Estimated by a model fitted to DFT

| compound | method | remark | W_sep [J m⁻²] |
|---|---|---|---|
| P6/mmm YbSi2(11-20) on Pm-3m NiAl(110) | estimated r2SCAN+rVV10 | - | 2.17 |
| Pm-3m ZrRu(100) on P42/mnm SnO2(100) | estimated r2SCAN+rVV10 | this method failed a lab check: work of separation | 4.82 |
| cubic Bi₂Ru₂O₇(111)/rhombohedral BiI₃(0001) | estimated r2SCAN+rVV10 | this method failed a lab check: work of separation | 0.57 |
| cubic Sr₃BiN(110)/orthorhombic Sr₃SiO(100) | estimated r2SCAN+rVV10 | - | 1.66 |
| tetragonal TiAl(110)/hexagonal Re(0001) | estimated r2SCAN+rVV10 | - | 4.43 |
| Cr(110) on FeB-structured HfSi(111) | estimated r2SCAN+rVV10 | this method has passed no lab check, and failed one on pairs that react | 3.6 |
| tetragonal Mo₅Si₃(100)/rhombohedral MgCN₂(01-12) | estimated r2SCAN+rVV10 | this method failed a lab check: work of separation | 1.11 |
| monoclinic MoO₂(100)/monoclinic Sr₂Ru₃O₁₀(100) | estimated r2SCAN+rVV10 | - | 1.62 |